Compound & Space group & Case & Method & Result \\
\hline
Ca2LaSbO6 & P21/c & (10-1) surface, from the bulk band edges & ML-DFT (r2SCAN) & ionization potential (IP) 5.8 eV \\
Rb$_{2}$CuBr$_{7}$ & I4/mmm, no. 139 & - & ML-r2SCAN+rVV10 & E$_{f}$ -0.9 eV atom⁻¹ \\